Estimates for ideal, clean interfaces

At the ML-estimated r²SCAN+rVV10 level, the Na(110)–NbO(110) interface (remark: this method has passed no lab check, and failed one on pairs that react) shows a work of separation of 1.19 J m-2.

According to ML-estimated r²SCAN+rVV10, PdCu3(110) deposited on CoSn(0001) has a work of separation of 3.15 J m-2.

According to ML-estimated r²SCAN+rVV10, Im-3m Mo(110) on Immm Ti3B4(001) has a work of separation of 3.87 J m-2.

At the ML-estimated r²SCAN+rVV10 level, CrB(111) deposited on CaS(100) (remark: this method failed a lab check: work of separation) shows a work of separation of 0.98 J m-2.

According to ML-estimated r²SCAN+rVV10, Ti2Se(100) deposited on Tb(10-11) has a work of separation of 2.9 J m-2.

According to ML-estimated r²SCAN+rVV10, Be(10-10) deposited on ScVO4(101) (remark: this method failed a lab check: work of separation) has a work of separation of 1.39 J m-2.

According to ML-estimated r²SCAN+rVV10, ZrB2(0001) deposited on WSi2(001) has a work of separation of 4.7 J m-2.

At the ML-estimated r²SCAN+rVV10 level, La(001) on WC-ended W2C(110) (ζ-Fe2N structure) (remark: this method has passed no lab check, and failed one on pairs that react) shows a work of separation of 3.28 J m-2.

At the ML-estimated r²SCAN+rVV10 level, MgB2(0001) deposited on LiZnP(110) (remark: this method failed a lab check: work of separation) shows a work of separation of 2.11 J m-2.

At the ML-estimated r²SCAN+rVV10 level, P63/mmc PtSn(10-10) on Pm-3m YMg(100) shows a work of separation of 2.72 J m-2.

According to ML-estimated r²SCAN+rVV10, I4/m Ti4O5(001) on I4/mcm Zr2Si(001) has a work of separation of 3.29 J m-2.

According to ML-estimated r²SCAN+rVV10, Bi2Se3(0001) deposited on Ag2BaSnSe4(010) has a work of separation of 0.23 J m-2.

At the ML-estimated r²SCAN+rVV10 level, Cmcm TaB(001) on I4/mcm Zr2Ni(110) shows a work of separation of 4.74 J m-2.

According to ML-estimated r²SCAN+rVV10, P4/mmm CoPt(001) on Pnma IrGe(011) has a work of separation of 3.38 J m-2.

At the ML-estimated r²SCAN+rVV10 level, AcH2(110) deposited on orthorhombic CsPbBr3(010) (remark: this method failed a lab check: work of separation) shows a work of separation of 1.3 J m-2.

At the ML-estimated r²SCAN+rVV10 level, RuAl(110) on CaWO4(001) (scheelite structure) (remark: this method failed a lab check: a work of adhesion's change between two substrates) shows a work of separation of 0.87 J m-2.

According to ML-estimated r²SCAN+rVV10, I-42d CuGaS2(110) on C2221 Y3TaO7(100) has a work of separation of 0.97 J m-2.

At the ML-estimated r²SCAN+rVV10 level, Cr5B3(112) deposited on CaAg(010) shows a work of separation of 2.37 J m-2.

According to ML-estimated r²SCAN+rVV10, RuAl2(001) deposited on IrF3(01-12) has a work of separation of 1.9 J m-2.

At the ML-estimated r²SCAN+rVV10 level, FePt(001) deposited on tetragonal MoO2(001) shows a work of separation of 2.59 J m-2.

According to ML-estimated r²SCAN+rVV10, Ta2GaC(0001) deposited on TiRe(100) has a work of separation of 5.86 J m-2.

At the ML-estimated r²SCAN+rVV10 level, Fm-3m PtIn2(110) on Pnnm CaBr2(010) (remark: this method failed a lab check: work of separation) shows a work of separation of 0.54 J m-2.

At the ML-estimated r²SCAN+rVV10 level, NbSb2(20-1) deposited on Ta2C(01-11) shows a work of separation of 2.5 J m-2.

According to ML-estimated r²SCAN+rVV10, P63/mmc Ti2GaC(0001) on P-43m Cu3TaSe4(110) (remark: this method failed a lab check: work of separation) has a work of separation of 2.5 J m-2.

At the ML-estimated r²SCAN+rVV10 level, P21/c NdS2(010) on P63/mmc YSF(10-10) shows a work of separation of 0.73 J m-2.

According to ML-estimated r²SCAN+rVV10, SrPd5(10-10) deposited on SrPd2(100) has a work of separation of 2.73 J m-2.

According to ML-estimated r²SCAN+rVV10, Ca2SiO4(100) deposited on RbHoSe2(10-11) has a work of separation of 0.78 J m-2.

At the ML-estimated r²SCAN+rVV10 level, Im-3m Cr(110) on P21/m NbSe3(001) shows a work of separation of 2.47 J m-2.

At the ML-estimated r²SCAN+rVV10 level, rhombohedral BaTiO3(11-20) deposited on BaZrO3(110) shows a work of separation of 2.87 J m-2.

At the ML-estimated r²SCAN+rVV10 level, Be2C(111) deposited on CaCrO4(110) shows a work of separation of 1.27 J m-2.

According to ML-estimated r²SCAN+rVV10, the CuZn(110)–Ta-terminated TaB2(0001) interface (remark: this method has passed no lab check, and failed one on pairs that react) has a work of separation of 3.99 J m-2.

According to ML-estimated r²SCAN+rVV10, IrO2(110) deposited on TaO2(110) has a work of separation of 2.88 J m-2.